Rough figures, taken from calculations and perturbed at random

With approximate HSE06, we obtain for a complex of scandium in place of one hafnium atom and a W_Hf substitution in Hf0.5Zr0.5O2 in hafnia's polar orthorhombic form, with Hf and Zr in alternate (001) planes a stabilization energy of the pair in Sc_Hf(-1) + W_Hf(+2) → Sc_Hf–W_Hf(+1) of 0.29 eV.
Calculations on an empty O lattice site directly beside a single N atom replacing O in wurtzite ZnO with approximate HSE06 yield a binding energy associated with N_O(-1) + v_O(+2) → N_O–v_O(+1) of 0.91 eV.
Calculations on Be on Ga's site next to Cd on Ga's site in wurtzite GaN (space group P63mc) with approximate HSE06 yield a binding energy (positive if they attract) (Fermi level at mid-gap) of -0.22 eV.
Calculations on In at a Sn site beside In replacing a Sn atom in tetragonal rutile SnO2 with approximate HSE06 yield a neutral binding energy of 0.23 eV.
Calculations on the C_O-Mg_Si complex in α-quartz SiO2 with approximate HSE06 (remark: C_O–Mg_Si(-3) may not be converged) yield a binding energy (positive if they attract) (C_O(-1) + Mg_Si(-2) → C_O–Mg_Si(-3)) of -1.96 eV.
With approximate HSE06, we obtain for the 1NN complex of N on the S sublattice with Cl substituting for S in 2H-WS2 (space group P63/mmc) a complex binding energy with E_F at mid-gap of 0.77 eV.
With approximate HSE06, we obtain for Y at a Zr site paired with a H_i interstitial in zircon, ZrSiO4 a neutral-state association energy of 5.86 eV.
Calculations on a complex of a single In vacancy and Zn substituting for In at nearest-neighbour separation in bixbyite In2O3 with approximate HSE06 (remark: the host may rearrange around Zn_In–v_In(0)) yield a neutral complex dissociation energy of 1.26 eV.
With approximate HSE06, we obtain for the S_O-H_i complex in monoclinic HfO2 (space group P21/c) (remark: S_O–H_i(+5) may not be converged; a level of S_O–H_i may be missing) a complex binding energy, S_O(+4) + H_i(+1) → S_O–H_i(+5) of -0.75 eV.
With approximate HSE06, we obtain for phosphorus in place of one carbon atom beside a P_C substitution in diamond (C) (remark: P_C–P_C(0) has rearranged away from the named sites; the host may rearrange around P_C–P_C(0)) a complex binding energy for total charge 0 of 1.88 eV.
Calculations on As at a site normally held by Ga immediately neighbouring the Si_Ga substitutional defect in zinc-blende GaAs with approximate HSE06 yield a binding energy for E_F pinned at mid-gap of 0.04 eV.
With approximate HSE06, we obtain for the Te_Si-Te_Si complex in silicon a fixed-charge binding energy (q = +1) of 1.41 eV.